Crystal	Space group	Theory	Remark	Highest optical phonon frequency at Γ [1/cm]
Y3Nb2RhSe3O18	P-31c	ML-r²SCAN	without LO-TO splitting	873
Tl2WSe4	Pnma	ML-r²SCAN	without LO-TO splitting	322
B(OH)2	Pnma	ML-r²SCAN	without LO-TO splitting	3751
CoRu2	Cmce	ML-r²SCAN	without LO-TO splitting	261